Estimated by a model fitted to DFT

ML-r²SCAN+rVV10 predicts that Cmcm CaTi2O4(001) on Fm-3m LaSe(100) has a work of separation of 1.09 J/m².

ML-r²SCAN+rVV10 gives I4/mmm NbPd3(001) on Fm-3m TaC(100) a work of separation of 3.31 J/m².

ML-r²SCAN+rVV10 gives orthorhombic Sb2S3(100) with a tetragonal Si3Ge(112) [diamond structure (110)] overlayer a work of separation of 1.21 J/m².

ML-r²SCAN+rVV10 gives cubic KMgF3(100) with a tetragonal NbGa3(101) overlayer (remark: this method failed a lab check: work of separation) a work of separation of 0.39 J/m².

ML-r²SCAN+rVV10 gives Fm-3m TaN(100) on Pm-3m RbCaF3(100) (remark: this method failed a lab check: work of separation) a work of separation of 1.39 J/m².

ML-r²SCAN+rVV10 gives cubic NdPt2(111) with a hexagonal NbN(10-10) overlayer a work of separation of 2.43 J/m².

ML-r²SCAN+rVV10 gives trigonal Ag2BaS2(10-11) with an orthorhombic Cu2GeTe3(010) overlayer (remark: this method failed a lab check: work of separation) a work of separation of 0.42 J/m².

ML-r²SCAN+rVV10 predicts that hexagonal Li3As(10-11) with a cubic LaP(100) overlayer has a work of separation of 0.97 J/m².

ML-r²SCAN+rVV10 gives cubic ZrO2(111) with a cubic Rb2O(111) overlayer a work of separation of 0.42 J/m².

ML-r²SCAN+rVV10 gives Fm-3m LaMg3(111) on R-3m B6O(10-11) (remark: this method failed a lab check: work of separation) a work of separation of 3.7 J/m².

ML-r²SCAN+rVV10 gives monoclinic TaSe3(10-1) with a cubic Nb(110) overlayer a work of separation of 2.44 J/m².

ML-r²SCAN+rVV10 gives Cmcm ZrSi(001) on R-3m LaSb5O12(10-14) (remark: this method failed a lab check: work of separation) a work of separation of 2.52 J/m².

ML-r²SCAN+rVV10 predicts that tetragonal BaWO4(001) with a SiO2(001) [P41212] overlayer has a work of separation of 1.75 J/m².

ML-r²SCAN+rVV10 predicts that cubic ZrMo2(111) with a hexagonal Ti2AlN(0001) overlayer has a work of separation of 5.17 J/m².

ML-r²SCAN+rVV10 gives cubic PtAs2(100) with a rhombohedral NaInS2(10-14) overlayer a work of separation of 0.59 J/m².

ML-r²SCAN+rVV10 predicts that cubic VFeSb(100) with a cubic PtAs2(100) overlayer has a work of separation of 2.89 J/m².

ML-r²SCAN+rVV10 gives cubic ZrB12(100) with a tetragonal NbP(001) overlayer a work of separation of 4.14 J/m².

ML-r²SCAN+rVV10 gives hexagonal Mg(10-11) with a cubic LiGa(111) overlayer a work of separation of 0.9 J/m².

ML-r²SCAN+rVV10 predicts that cubic TiRe(111) with a hexagonal Be(10-10) overlayer has a work of separation of 4.94 J/m².

ML-r²SCAN+rVV10 gives monoclinic MgGeO3(110) with a tetragonal VNi3(101) overlayer (remark: this method failed a lab check: work of separation) a work of separation of 1.65 J/m².

ML-r²SCAN+rVV10 predicts that hexagonal BaAgSb(0001) with an orthorhombic ScAlN2(010) [wurtzite (10-10)] overlayer has a work of separation of 0.81 J/m².

ML-r²SCAN+rVV10 gives hexagonal TiSe(10-10) with a hexagonal ZrTe(10-11) overlayer a work of separation of 1.43 J/m².

ML-r²SCAN+rVV10 predicts that P63/mmc Ti3Al(10-10) on C2/m NbTe2(20-1) has a work of separation of 1.91 J/m².

ML-r²SCAN+rVV10 predicts that hexagonal K3P(10-10) with a hexagonal Zr3Al3C5(0001) overlayer (remark: this method failed a lab check: work of separation) has a work of separation of 0.53 J/m².